All results below come from a machine-learned surrogate that estimates what the named method would give; none is a calculation or measurement. Some random noise has been added.

ML-estimated DFT-HSE06 predicts the complex binding energy (> 0 is attractive) for neutral defects for S on Ge's site next to interstitial Hf in zinc-blende SiGe (F-43m, an ordered alloy) to be 1.8 eV.
Evaluating the pairing energy (positive means attraction) for neutral pair from neutral constituents for silicon-site vanadium neighboring a scandium interstitial in zinc-blende SiGe (ordered mixed crystal) with ML-estimated DFT-HSE06 gives 1.6 eV.
Note that the ML-estimated DFT-HSE06 binding energy (isolated defects minus complex) for neutral pair from neutral constituents for the (Hf_i–Sn_Si) defect complex in Si (silicon) is 0.54 eV.
In the ML-estimated DFT-HSE06 description of a vacancy with three N on neighbouring lattice sites in diamond-cubic Ge (Fd-3m) after capturing an interstitial Cr atom, the interstitial detachment energy (cost of moving the added interstitial far from the cluster, all species neutral) is 3.55 eV.
In the case of substitutional Cu complexed with substitutional Li in Ge, the binding energy (positive if they attract) (between neutral defects) from ML-estimated DFT-HSE06 is 1.18 eV.
ML-estimated DFT-HSE06 trapping energy (energy released when the neutral cluster binds one more neutral interstitial) for one Pt atom in an interstitial position attached to a vacant site bordered by four Al in substitutional positions in diamond cubic Si (Fd-3m): 2.9 eV.
According to ML-estimated DFT-HSE06, the pair binding energy (neutral defects, energy released on pairing) for a defect pair of a vacancy on the silicon sublattice and antimony at the germanium position in zinc-blende Si<sub>0.5</sub>Ge<sub>0.5</sub> (an ordered alloy) equals about 2.1 eV.
If you need the total association energy (energy released when the vacancy and all dopants come together, all species neutral) for a single Be2Si2V defect in diamond-cubic germanium (Fd$\bar{3}$m, no. 227), ML-estimated DFT-HSE06 gives about 0.8 eV.
For the binding energy for neutral defects (> 0 is attractive) of B_Ge-Sn_Ge in zinc blende Si0.5Ge0.5 (alloy in an ordered configuration), ML-estimated DFT-HSE06 yields 0.0 eV.
The ML-estimated DFT-HSE06 number for the binding energy (isolated defects minus complex) for neutral defects of a defect pair of a substitutional cobalt atom and a substitutional selenium atom (Co_Si–Se_Si) in silicon is about 2.1 eV.
Estimated binding energy of the complex (energy released on pairing) for neutral pair from neutral constituents for Ga on Si's site next to N on Ge's site in zinc-blende SiGe (F-43m, an ordered alloy) (ML-estimated DFT-HSE06): about 1.8 eV.
